Read every value below as a machine-learned estimate of what the stated method would give, not as a calculation or measurement. Some random noise has been added.

Note on the Ru-on-Cu substitution immediately neighbouring one Hf atom in an interstitial position in cuprite Cu2O: neutral-pair binding energy (positive when the pair is more stable than its separate neutral parts) with estimated HSE06 is 1.59 eV.
For Ta(110) deposited over B at an areal density of 12.9 nm^-2 on Ni2Si(100) (Co2Si structure) (remark: this method has passed no lab check, and failed one on pairs that react), the estimated r2SCAN+rVV10 relaxed interfacial work of separation is 4.41 J/m2.
The entry for the Cu(001)-on-baddeleyite-type HfO2(-111) interface carrying 1.0e15 atoms/cm² of B (remark: this method failed a lab check: a work of adhesion's change between two substrates) records the estimated r2SCAN+rVV10 relaxed work of separation (cost per unit area of detaching the film, with the impurity on the more favourable face) as about 1.2 J/m2.
When NiAl(110) on Y-ended aluminium diboride-type YB2(11-21) with O impurities at 5.6e14 cm⁻² where the two meet (remark: not checked against measurements) is treated with estimated r2SCAN, the work of adhesion (energy per area to part the interface into relaxed surfaces, leaving the impurity where the energy is lower) is about 0.34 J/m².
This section concerns CdTe (F-43m) with a single Cu interstitial sitting right next to the Cr_Cd substitutional defect, whose binding energy (energy released when two neutral defects form a neutral pair) in estimated HSE06 is about 0.4 eV.
With exchange and correlation described by estimated r2SCAN, the segregation energy (negative when the best interface site is more stable than a site inside the semiconductor) for the Be-on-Ge substitution located at the Ge(001)/Al boundary (remark: an idealized interface) is -0.2 eV.
Question: For an extra Hf atom between lattice sites at the buried interface of amorphous Ga2O3-covered Si3Ge(001) (remark: an idealized interface; a learned potential made the glass), what is the interface segregation energy in estimated r2SCAN? Answer: -4.7 eV.
Using estimated HSE06, we find that the defect-pair binding energy for cubic BN with one Ga atom in place of a host B atom sitting right next to the N_i defect (remark: all defects neutral) is about 0.5 eV.
Entry for wurtzite ZnO containing a single Au atom replacing Zn and an interstitial N atom as nearest neighbours (remark: all defects neutral): estimated HSE06 pairwise binding energy = 1.4 eV.
